Output of a DFT surrogate for real and hypothetical materials

Calculations on interstitial H in Cu3P4S3Br3 in Pnma with ML-DFT-HSE06 (remark: further charges may be stable) yield a (-/0) charge transition level above the VBM of 1.37 eV.

With ML-DFT-HSE06, we obtain for S on F's site in BaFeF5 in P212121 (remark: further charges may be stable) a (-/0) charge transition level above the VBM of 3.41 eV.

With ML-DFT-HSE06, we obtain for the point defect Mg(Ga) in GaAl2N3 in Cm (remark: further charges may be stable) a (-/0) charge transition level above the VBM of 0.62 eV.

Calculations on the point defect Br(S) in SbRhS in P2_13 with ML-r2SCAN with HSE06 band edges (remark: further charges may be stable) yield a (-/0) charge transition level above the VBM of 1.53 eV.

With ML-r2SCAN with HSE06 band edges, we obtain for the point defect Vac(O) in Sr6Al6Si6Sn2O31 in Ia-3d (remark: further charges may be stable) a (-/0) charge transition level above the VBM of 5.90 eV.

Calculations on As on Se's site in Cu2CdSnSe2S2 in C2 with ML-r2SCAN with HSE06 band edges (remark: further charges may be stable) yield a (-/0) charge transition level above the VBM of 0.34 eV.

With ML-DFT-HSE06, we obtain for P vacancy in Al3ZnSnAs2P3 in R3 (remark: further charges may be stable) a (-/0) charge transition level above the VBM of 1.28 eV.

With ML-DD-RSH-CAM, we obtain for the point defect C(S) in wurtzite-kesterite Ag2ZnSiS4 (remark: further charges may be stable) a (-/0) charge transition level above the VBM of 1.47 eV.

With ML-DFT-HSE06, we obtain for Tb on W's site in MgWO4 in C2/m (remark: further charges may be stable; 4f levels left out) a (-/0) charge transition level above the VBM of 2.50 eV.

Calculations on the point defect In(Sn) in Al2Sn(BO3)2F2 in I4_1/amd with ML-DFT-HSE06 (remark: further charges may be stable) yield a (-/0) charge transition level above the VBM of 2.35 eV.

With ML-r2SCAN+rVV10 with HSE06 band edges, we obtain for the point defect Cd(Sn) in CdSnP2 in I-42d (remark: further charges may be stable) a (-/0) charge transition level above the VBM of 0.08 eV.

Calculations on the point defect Ti(i) in SrTiO3 in R-3c with ML-DD-RSH-CAM (remark: further charges may be stable) yield a (-/0) charge transition level above the VBM of 4.32 eV.

With ML-r2SCAN with HSE06 band edges, we obtain for the point defect Ti(V) in Ag2VO2(AsO4) in P-1 (remark: further charges may be stable) a (-/0) charge transition level above the VBM of 1.08 eV.

With ML-DFT-HSE06, we obtain for the point defect Sn(O) in SrSb2O4 in C2/m (remark: further charges may be stable) a (-/0) charge transition level above the VBM of 2.60 eV.

With ML-DFT-HSE06, we obtain for Sb on Se's site in Ba5Se4S in Immm (remark: further charges may be stable) a (-/0) charge transition level above the VBM of 1.47 eV.

With ML-r2SCAN with HSE06 band edges, we obtain for Al on Zr's site in Mg4ZrN4 in P-1 (remark: further charges may be stable) a (-/0) charge transition level above the VBM of 0.82 eV.